Estimates for ideal, clean interfaces

Formula & Method & Remark & Result \\
\hline
Pt(001) on Sr-ended SrZrO3(010) (orthorhombic perovskite structure) & ML-r2SCAN+rVV10 & this method failed a lab check: a work of adhesion's change between two substrates & separation work 1.5 J/m^2 \\
IrSi(011) (Pnma) deposited on BaMoO$_3$(100) (Pm$\bar{3}$m) & ML-r2SCAN+rVV10 & - & ideal work of separation (W$_{sep}$) 2.1 J/m^2 \\
Nb$_3$S$_4$(10$\bar{1}$0) (P6$_3$/m) deposited on NbB(010) (Cmcm) & ML-r2SCAN+rVV10 & - & ideal work of separation (W$_{sep}$) 3 J/m^2 \\
Fm-3m NdS(100) on Fd-3m LaRu2(100) & ML-r2SCAN+rVV10 & - & ideal work of separation (W$_{sep}$) 2 J/m^2 \\
P63/mmc AuSn(10-10) on I4/m Nb5Se4(110) & ML-r2SCAN+rVV10 & - & ideal work of separation (W$_{sep}$) 1 J/m^2 \\
Fm-3m Pt(111) on P-3m1 Ta2C(01-11) & ML-r2SCAN+rVV10 & - & ideal work of separation (W$_{sep}$) 4.8 J/m^2 \\
P21/c XeF4(10-2) on F-43m ZnSe(110) & ML-r2SCAN+rVV10 & - & ideal work of separation (W$_{sep}$) 0.7 J/m^2 \\
WB(001) (I4$_1$/amd) deposited on PbS(110) (Fm$\bar{3}$m) & ML-r2SCAN+rVV10 & this method failed a lab check: work of separation & ideal work of separation (W$_{sep}$) 1.2 J/m^2 \\
I4/mcm Zr2Ni(101) on I4/mcm Hf2Si(101) & ML-r2SCAN+rVV10 & - & ideal work of separation (W$_{sep}$) 4.1 J/m^2 \\
FePt(001) (P4/mmm) deposited on MnAl(001) (P4/mmm) & ML-r2SCAN+rVV10 & - & ideal work of separation (W$_{sep}$) 6 J/m^2 \\
Pt(100) (Fm$\bar{3}$m) deposited on Co$_2$FeSi(110) (Fm$\bar{3}$m) & ML-r2SCAN+rVV10 & - & ideal work of separation (W$_{sep}$) 4.8 J/m^2 \\
Zn(0001)–MgAl$_2$O$_4$(001) interface & ML-r2SCAN+rVV10 & this method failed a lab check: a work of adhesion's change between two substrates & separation work 0.4 J/m^2 \\